| formula | space group | system | functional | remark | result |
|---|---|---|---|---|---|
| Tb4SiTe3 | Cmmm | (201) slab | an ML model of the study of adsorption in HSE06 (starting from r2SCAN's structures) | - | adsorption energy E_ads of H at the HSE06 level -0.14 eV |
| interface of GeSi (Si fraction 0.09375) with InAlP (In fraction 0.5) (substrate: GaAs(001)) | - | - | ML-HSE06+SOC | this method failed a lab check | valence band offset E_v(Ge0.90625Si0.09375) − E_v(In0.5Al0.5P) 1.25 eV |
| hexagonal InN(11-20) covered by orthorhombic InS(100) | - | - | ML-r2SCAN+rVV10 with HSE06 band edges | - | valence band offset E_v(InS) − E_v(InN) -0.19 eV |
| Si0.41B0.38Al0.14Ge0.07O1.74 glass | - | - | ML-r2SCAN | a learned potential made the glass | low-frequency dielectric constant 4.09 |